Surrogate-model predictions

Compound; Method; Remark; Result
Sb (0001)/Ta₂Ni (110) stack; estimated r2SCAN+rVV10; -; separation work 2.96 J m-2
Zn (0001) on a corundum-structured In₂O₃ (11−20) substrate; estimated r2SCAN+rVV10; this method failed a lab check: a work of adhesion's change between two substrates; ideal work of separation (W_sep) 0.93 J m-2
ZrPtGe (101)/tetragonal MoO₂ (100) stack; estimated r2SCAN+rVV10; -; separation work 2.26 J m-2
Nd₂O₃ (0001)/TeO₂ (110) stack; estimated r2SCAN+rVV10; -; separation work 0.99 J m-2
I4/m Nb4N5(001) on P6/mmm LaZn5(11-21); estimated r2SCAN+rVV10; -; separation work 2.13 J m-2
NiSb (10-11)/Gd₂BiO₂ (001) stack; estimated r2SCAN+rVV10; -; separation work 2.37 J m-2
MoC (11-20)/Ta₂Ni (211) stack; estimated r2SCAN+rVV10; -; separation work 5.2 J m-2
RuB₂ (110)/BiFeO₃ (11-20) stack; estimated r2SCAN+rVV10; this method failed a lab check: work of separation; separation work 2.39 J m-2
Fe (100)/Sr₂Ru₃O₁₀ (10-1) stack; estimated r2SCAN+rVV10; -; separation work 3.95 J m-2
Ir₃Si (001)/cubic La (111) stack; estimated r2SCAN+rVV10; -; separation work 4.43 J m-2
Ni (111) on a TiO2-terminated BaTiO₃ (001) substrate; estimated r2SCAN+rVV10; this method failed a lab check: a work of adhesion's change between two substrates; ideal work of separation (W_sep) 1.8 J m-2
LaGa₂ (10-12)/TiO (20-1) stack; estimated r2SCAN+rVV10; -; separation work 1.6 J m-2
RuAl(110) on Nb-ended NbB2(0001) (aluminium diboride structure); estimated r2SCAN+rVV10; this method has passed no lab check, and failed one on pairs that react; ideal work of separation (W_sep) 5.2 J m-2
Im-3m Na(111) on I4/mmm RbAgO(101); estimated r2SCAN+rVV10; this method failed a lab check: work of separation; separation work 0.72 J m-2
Zn (0001) on an Al₂SiO₅ (001) substrate; estimated r2SCAN+rVV10; this method failed a lab check: a work of adhesion's change between two substrates; ideal work of separation (W_sep) 0.55 J m-2
Ta₃AlC₂ (0001)/LaGaO₃ (100) stack; estimated r2SCAN+rVV10; this method failed a lab check: work of separation; separation work 2.5 J m-2
ScB₂ (10-11)/Tb (10-11) stack; estimated r2SCAN+rVV10; -; separation work 2.61 J m-2
Fm-3m Cu(111) on R-3m TlSbTe2(11-20); estimated r2SCAN+rVV10; this method failed a lab check: work of separation; separation work 1.19 J m-2
I41md NbP(103) on P4mm PbTiO3(100); estimated r2SCAN+rVV10; this method failed a lab check: work of separation; separation work 1.1 J m-2
BaCu₂O₂ (001)/KCl (100) stack; estimated r2SCAN+rVV10; -; separation work 0.39 J m-2
ScAl₃ (100)/Rb₂HgO₂ (001) stack; estimated r2SCAN+rVV10; this method failed a lab check: work of separation; separation work 1.06 J m-2
ScRh₃ (111)/BiOCl (001) stack; estimated r2SCAN+rVV10; this method failed a lab check: work of separation; separation work 0.79 J m-2
Pt₂B (0001)/CaMg₂Sb₂ (0001) stack; estimated r2SCAN+rVV10; this method failed a lab check: work of separation; separation work 2.21 J m-2
Pm-3m LaZn(110) on I4/m Nb21S8(110); estimated r2SCAN+rVV10; -; separation work 2.98 J m-2